Q: What does ML-r2SCAN give for the (01-12) face of Ta3Nb4Fe12Ni27Ir2 (P-3m1)?
A: The surface energy is 2.52 J/m2.

Q: What does ML-r2SCAN give for the (110) surface of ZrTiMo (P-4m2)?
A: The surface energy is 2.00 J/m2.

Task: estimate the ML-r2SCAN result for the (114) surface of Ti5SiB2 (I4/mcm).
Answer: surface energy 2.47 J/m2

Task: estimate the ML-r2SCAN result for the (110) surface of K6Rb3Li3Si7Ge7C2 (Pnma).
Answer: surface energy 0.40 J/m2